Surrogate-model predictions for known or invented materials (not simulated directly):

With ML-HSE06, we obtain for the (100) surface of CdPb4Se4S [Imm2] (from the bulk band edges) an ionization potential of 4.88 eV.
With ML-r2SCAN, we obtain for Co15Ni2Pd [P-31m] a ΔEf of 0.02 eV atom⁻¹.
Calculations on Ga2Ge8Sb10Se80 glass with ML-HSE06 (remark: a learned potential made the glass) yield a predicted E_gap (excl. tail states) of 1.93 eV.
Calculations on Cs2CuAs2 [Cmcm] with ML-r2SCAN+rVV10 yield an electron band mass of 0.75 m_0.